ML-r²SCAN gives AlCYZr₂ (P4/mmm, #123) a bulk modulus of 120 GPa.
ML-r²SCAN predicts that Cl₆Pb₂Sr (Pnnm, #58) has a bulk modulus of 21.4 GPa.